Ba2Ca3Sb4 (1 0 2) surface [P21/c, no. 14], from the bulk band edges | ML-DFT-HSE06 | electron affinity 2.84 eV
Rb3La2YO6 [C2/m, no. 12], F dopant on an O site | ML-r2SCAN with HSE06 band edges (remark: further charges may be stable) | transition level below conduction band (0/-1) 0.01 eV